# Estimates from a network trained on simulations for materials that may not exist

crystal, symmetry, functional, estimated bandgap [eV]
barium lanthanum ruthenium germanide BaLaRu2Ge2, P4mm, ML-DFT (r2SCAN), 0.0